Q: What does ML-r²SCAN give for GaCo6Zn6 (No. 82)?
A: The shear modulus is 53 GPa.

Q: What does ML-r²SCAN give for Ba5Mg8Ti2Ge2Sb8 (No. 129)?
A: The shear modulus is 27.1 GPa.